Machine-learning estimates, not calculations

Au(100) (Fm-3m)/YRh2(100) (Fd-3m) by ML-predicted r2SCAN+rVV10 → work of separation 3.6 J/m²
Pnnm Pd2B(110) on Pbcn W2C(101) by ML-predicted r2SCAN+rVV10 → work of separation 3.97 J/m²